W(110) bonded to MoO2(−101)
functional: ML-r2SCAN+rVV10
remark: this method failed a lab check
W_sep: 3.0 J/m2

SrCa3Mg2Bi3N6 (R3m, #160)
functional: ML-DFT (r2SCAN)
bulk elastic modulus: 65 GPa

Ca3SnO(110)/ZnSe(110) junction
functional: ML-r2SCAN+rVV10 with HSE06 band edges
hole barrier from Ca3SnO into ZnSe: 2.5 eV

glassy As11Sb7Se82
functional: an ML model of a learned potential
mass density: 4.4 g/cm^3

Y3In11Co4Cu3 (R32, #155)
functional: ML-DFT (r2SCAN)
estimated energy band gap: 0.0 eV

TaV3Ga2Sb6(010) slab (Immm, #71)
functional: ML-DFT (r2SCAN)
vacuum work function: 4.5 eV

InP0.4375Sb0.5625/In0.25Al0.75Sb on InAs(001)
functional: ML-HSE06 + SOC
remark: this method failed a lab check
hole barrier from InP0.4375Sb0.5625 into In0.25Al0.75Sb: 0.0 eV

BaRuCa6(010) slab (Immm, #71)
functional: ML-DFT (r2SCAN)
vacuum work function: 2.6 eV